These calculated values have been blurred a little, so none is exact

Formula, Space group, System, Functional, Remark, Result
monoclinic HfO2, -, Cu–Sc complex (Cu_i–Sc_Hf), approximate HSE06, -, (2+/+) charge transition level above the VBM 0.55 eV
monoclinic ZrO2, P21/c, Ge on Zr's site next to interstitial O, approximate HSE06, -, (2-/4-) charge transition level above the VBM 4.29 eV
HfO4Zr, Pc, "vacancy–F complex (V_Hf–F_O), chemically ordered alloy", approximate HSE06, F_O–v_Hf(+1) can rearrange into a lower defect; the host may rearrange around F_O–v_Hf(+1); F_O–v_Hf can rearrange into a lower defect; v_Hf(0) can rearrange into a lower defect; the host may rearrange around v_Hf(0); v_Hf can rearrange into a lower defect, binding energy (energy cost of separating the pair) for (F_O-V_Hf)^• from F_O^• + V_Hf^× 0.54 eV
alpha-Al2O3, R-3c, vacancy–Zn complex (V_O–Zn_Al), approximate HSE06, -, binding energy (energy cost of separating the pair) for (Zn_Al-V_O)^•• from Zn_Al^× + V_O^•• 0.89 eV
c-Si, -, O–N complex (O_i–N_Si), approximate HSE06, -, (+/0) charge transition level above the VBM 0.28 eV
3C-CSi, -, "diffusion of interstitial W, charge state +1, unpaired electrons: 1", approximate r2SCAN, -, energy barrier for three-dimensional migration 1.69 eV
GaInO4Zn, P2/m, "vacancy–vacancy complex (V_Zn–V_Zn), chemically ordered alloy", approximate HSE06, v_Zn–v_Zn can rearrange into a lower defect; the host may rearrange around v_Zn(+1); a lower state of v_Zn(+1) may be missing, binding energy (energy cost of separating the pair) for (V_Zn-V_Zn)′ from V_Zn′′ + V_Zn^• 1.43 eV
bixbyite In2O3, -, "Zr–vacancy pair moving on the In sublattice, charge state -2", approximate r2SCAN, -, energy barrier for three-dimensional migration 2.82 eV